the Co3Zr/amorphous SiO2 interface was studied in ML-r2SCAN meta-GGA (remark: a learned potential made the glass; this method failed a lab check), where its gate electrode EWF equals 3.85 eV.
Within ML-r2SCAN meta-GGA, the Mo3Fe/amorphous HfO2 interface (remark: a learned potential made the glass; this method failed a lab check) is found to have a gate electrode EWF of 3.88 eV.
the FeTa/amorphous ZrO2 interface was studied in ML-r2SCAN meta-GGA (remark: a learned potential made the glass; this method failed a lab check), where its gate electrode EWF equals 3.96 eV.
Within ML-r2SCAN meta-GGA, the Ni3W/amorphous ZrO2 interface (remark: a learned potential made the glass; this method failed a lab check) is found to have a gate electrode EWF of 4.30 eV.
Within ML-r2SCAN meta-GGA, the Pt3Ag/amorphous HfO2 interface (remark: a learned potential made the glass; this method failed a lab check) is found to have a gate electrode EWF of 4.72 eV.
Within ML-r2SCAN meta-GGA, the Sr3Au/amorphous HfO2 interface, with 4.5 O/nm² at the interface (remark: a learned potential made the glass; this method failed a lab check) is found to have a gate electrode EWF of 3.43 eV.
Within ML-r2SCAN meta-GGA, CuCa on amorphous ZrO2 (remark: a learned potential made the glass; this method failed a lab check) is found to have a gate electrode EWF of 3.55 eV.
the Mo3Nb/amorphous SiO2 interface was studied in ML-r2SCAN meta-GGA (remark: a learned potential made the glass; this method failed a lab check), where its gate electrode EWF equals 3.96 eV.
the crystalline Rh3Ru/amorphous ZrO2 interface, with 7 O/nm² at the interface was studied in ML-r2SCAN meta-GGA (remark: a learned potential made the glass; this method failed a lab check), where its gate electrode EWF equals 5.80 eV.
the crystalline Ta/amorphous HfSiO4 interface, with 4.5 O/nm² at the interface was studied in ML-r2SCAN meta-GGA (remark: a learned potential made the glass; this method failed a lab check), where its gate electrode EWF equals 4.17 eV.
the Ni3Rh/amorphous ZrO2 interface was studied in ML-r2SCAN meta-GGA (remark: a learned potential made the glass; this method failed a lab check), where its gate electrode EWF equals 4.46 eV.
Within ML-r2SCAN meta-GGA, largely disordered IrMg on amorphous HfO2 (remark: a learned potential made the glass; this method failed a lab check) is found to have a gate electrode EWF of 4.00 eV.